Estimates for ideal, clean interfaces

At the ML-predicted r2SCAN+rVV10 level, SiS2 (100) [Ibam] on top of LaFeO3 (110) [Pnma] shows a work per unit area to separate the interface into two free surfaces of 0.8 J/m². According to ML-predicted r2SCAN+rVV10, VNi3 (101) [I4/mmm] on top of PtS (110) [P42/mmc] (remark: this method failed a lab check: work of separation) has a work per unit area to separate the interface into two free surfaces of 3.9 J/m². At the ML-predicted r2SCAN+rVV10 level, F-43m ThNiSn(110) on P42/mnm SnO2(100) shows a work per unit area to separate the interface into two free surfaces of 2.5 J/m². At the ML-predicted r2SCAN+rVV10 level, C2/m Pt3Si(110) on P6/mmm SrPd5(0001) shows a work per unit area to separate the interface into two free surfaces of 3.5 J/m². At the ML-predicted r2SCAN+rVV10 level, I4/mcm Co2B(101) on Fm-3m Cu(111) shows a work per unit area to separate the interface into two free surfaces of 3.5 J/m². At the ML-predicted r2SCAN+rVV10 level, Ca (111) on a TiB (210) substrate (remark: this method has passed no lab check, and failed one on pairs that react) shows a reversible work per unit area to separate the interface into two free surfaces of 2.1 J/m². At the ML-predicted r2SCAN+rVV10 level, BaTe3 (001) [P-421m] on top of CaGeN2 (001) [I-42d] shows a work per unit area to separate the interface into two free surfaces of 1.1 J/m². At the ML-predicted r2SCAN+rVV10 level, P4/mmm NbRu(110) on Fm-3m SrF2(111) (remark: this method failed a lab check: work of separation) shows a work per unit area to separate the interface into two free surfaces of 1.1 J/m². According to ML-predicted r2SCAN+rVV10, Sm2O2Te (102) [I4/mmm] on top of La2GeI2 (0001) [R-3m] has a work per unit area to separate the interface into two free surfaces of 0.3 J/m². According to ML-predicted r2SCAN+rVV10, RbTmO2 (10-14) [R-3m] on top of MgAl2Se4 (0001) [R-3m] has a work per unit area to separate the interface into two free surfaces of 0.3 J/m². At the ML-predicted r2SCAN+rVV10 level, GaSe (0001) [P-6m2] on top of BiOCl (001) [P4/nmm] shows a work per unit area to separate the interface into two free surfaces of 0.2 J/m². According to ML-predicted r2SCAN+rVV10, LaMg2 (111) [Fd-3m] on top of ScPt3 (111) [Pm-3m] has a work per unit area to separate the interface into two free surfaces of 3.2 J/m². At the ML-predicted r2SCAN+rVV10 level, Be (0001) on a Pd2Si (11−21) substrate (remark: this method has passed no lab check, and failed one on pairs that react) shows a reversible work per unit area to separate the interface into two free surfaces of 2.8 J/m². At the ML-predicted r2SCAN+rVV10 level, Li (110) on a tetragonal zirconia-structured HfO2 (001) substrate (remark: this method failed a lab check: a work of adhesion's change between two substrates) shows a reversible work per unit area to separate the interface into two free surfaces of 1.4 J/m². At the ML-predicted r2SCAN+rVV10 level, KErS2 (10-14) [R-3m] on top of La2O2Te (103) [I4/mmm] shows a work per unit area to separate the interface into two free surfaces of 1.1 J/m². According to ML-predicted r2SCAN+rVV10, Cu6Sn5 (100) [C2/c] on top of SrV2O6 (001) [Pnma] (remark: this method failed a lab check: work of separation) has a work per unit area to separate the interface into two free surfaces of 0.6 J/m².